Approximate values: calculated results with some random noise added.

Using approximate DFT (r2SCAN), we find that the upper bound to the energy barrier for migration in three dimensions for Se migration by the vacancy mechanism in SiC (P63mc, 4H, on Si's site, paired with a vacancy of Si, charge -2) is 6.2 eV.
The value we adopt for the approximate DFT (r2SCAN) energy of segregation to the interface from within GaN of O incorporated on the N sublattice at the AlN-on-GaN(0001) interface (0.71×10¹⁴ atoms/cm²) is about 0.23 eV.
We report the approximate r²SCAN+rVV10 unrelaxed W_sep for VSe2/1L Bi2Se3 as about 0.40 J/m2.
In this work, the E_rel (lowest found at r = 3.74 Å, q = +1, zero at the nearest pair) for a defect pair of a carbon-on-gallium substitution and a phosphorus-on-nitrogen substitution in wurtzite GaN (P6_3mc) (remark: C_Ga–P_N(+1) can rearrange into a lower defect; C_Ga–P_N can rearrange into a lower defect) at the approximate DFT (r2SCAN) level is about 1.67 eV.
Result for the amorphous Ti0.50(Si,Ge)0.50 contact to Si0.5Ge0.5 with Ge replaced by Ga at film site 3 (neighbouring atoms 5 Ti, 1 Ge and 1 Si, sample 13), approximate HSE06 with spin–orbit coupling level, E_seg relative to the bulk: about -0.60 eV.
In the approximate HSE06 with spin–orbit coupling description of the junction between Zn0.3125Cd0.6875S0.375Se0.625 and CdS1−xSex (x = 0.1875), coherently strained to (001)-oriented InP, the conduction-band edge of CdS0.8125Se0.1875 above that of Zn0.3125Cd0.6875S0.375Se0.625 is -0.1 eV.
Note that the approximate DFT (r2SCAN) segregation energy per defect for a 2-fold supercell of the molybdenum Σ3(112) grain boundary containing interstitial carbon at position 1 is about -1.63 eV.
The predicted E(Ge site, bulk Si0.75Ge0.25) − E(main interface site) for Te_Ge or Te_Si at the interface between Si and the Si0.75Ge0.25(001) substrate (1.66×10¹⁴ atoms/cm²) (remark: the alloy is an ordered stand-in), using approximate DFT (r2SCAN), is about 0.20 eV.
For reference, the approximate r²SCAN (VASP, unrelaxed, k points: 2) E_seg relative to the bulk for the Si-site P impurity in the amorphous overlayer of Ti0.50(Si,Ge)0.50/Si0.5Ge0.5 contact sample #15 (site #2, neighbors Ti ×1, Ge ×2, Si ×2) is -0.3 eV.
Method: approximate DFT (r2SCAN); property: segregation energy per defect; structure: a Σ13(320) CSL boundary in W whose spacious atomic site and crowded atomic site are both vacant; value: -3.1 eV.
[approximate r²SCAN+rVV10] The interfacial work of separation for the NbSe3 bilayer (remark: this method failed a lab check: work of separation) is about 0.70 J/m2.
